compound; space group; theory; estimated min. direct gap [eV]
Al2(PtN2)3; Fddd; ML-HSEsol; 1.5
Br₂SnSr₂Te₂; No. 166; ML-r2SCAN+rVV10; 1.9
Ba3LuNbRuS9; P2/c; ML-DFT-HSE06; 1.1
Br₄CaLi₂; No. 12; ML-DFT-HSE06; 6.0
CuV2O4; C2/c; ML-GW (G0W0@r2SCAN); 0.8
RaSrMoO5; C2/m; ML-DFT-HSE06; 3.7
NbO₂₀VW₂Y₆; No. 2; ML-DFT-PBEsol; 2.6
CdV₂O₆ (cadmium metavanadate); No. 12; ML-DFT-HSE06; 3.9
InGe(PO4)2; C2/m; ML-DFT-HSE06; 4.0
Cs3MoCl6; P-31c; ML-r2SCAN+U+rVV10; 3.8
Mg₂Ni₂O₉V₂; No. 146; ML-DFT-r2SCAN; 1.8
La₂S₆Tl₃U; No. 12; ML-r2SCAN+rVV10; 0.7
Al₅Co₂Mo₂N₁₀; No. 1; ML-DFT-HSE06; 1.4
K₄O₇Si₂Zn; No. 31; ML-DFT-r2SCAN; 4.1
La2Sc2GeO8; P4332; ML-DFT-r2SCAN; 4.4
CuSiSrTe₄Tl; No. 82; ML-DFT-r2SCAN; 1.1